Surrogate-model predictions

Crystal  Functional  Remark  Work of separation [J/m²]
CaZrO3(001) grown on KZnF3(110)  surrogate r2SCAN+rVV10  -  2.15
HfN(100) grown on Y2Si2O7(110)  surrogate r2SCAN+rVV10  this method failed a lab check: work of separation  1.45
R-3m KPrO2(10-14) on Fm-3m LiI(100)  surrogate r2SCAN+rVV10  -  0.47
CsN3(101) grown on Li2AgSb(100)  surrogate r2SCAN+rVV10  -  0.62